{"formula": "Hf6NiB3Mo", "sg": "I4mm", "xc": "ML-DFT (r2SCAN)", "elastic constant (C11) [GPa]": 286}
{"formula": "tetragonal InZn2FeSr", "sg": "P4/mmm", "xc": "ML-DFT (r2SCAN)", "interband ε2 (2 eV)": 18.7}
{"formula": "monoclinic MnCu2O3", "sg": "C2/m", "xc": "ML-r²SCAN+U", "magnetisation [T]": 0.000}
{"formula": "orthorhombic MoCs2O4 (100) surface", "sg": "Pnma", "xc": "ML-DFT (r2SCAN)", "filled surface states above valence top [eV]": 0.431}
{"formula": "orthorhombic ScTeSe", "sg": "Immm", "xc": "ML-r²SCAN+rVV10", "interband ε2 (1.25 eV)": 3.25}
{"formula": "tetragonal FePd4La2As3", "sg": "P-4m2", "xc": "ML-DFT (r2SCAN)", "interband ε2 (1.5 eV)": 18.9}
{"formula": "orthorhombic Fe2Ca3TlO8", "sg": "Pmm2", "xc": "ML-r²SCAN+U", "Poisson ratio": 0.305}
{"formula": "hexagonal Fe2AlLaBa2O8", "sg": "P6_3/m", "xc": "ML-r²SCAN+U", "predicted least direct gap slope with log volume [eV]": 0.28}